Compound & Symmetry & Method & Electron effective mass [electron masses] \\
\hline
Ti3O(AsO4)3 & C2221, orthorhombic & ML-r²SCAN+U & 4.2 \\
Al2Ge2O7 & C2/c, monoclinic & ML-DFT (r2SCAN) & 0.41 \\
Na2In2TeS2O & I212121, orthorhombic & ML-r²SCAN+rVV10 & 0.256 \\
CdPdF4 & P21/c & ML-DFT (r2SCAN) & 3.0 \\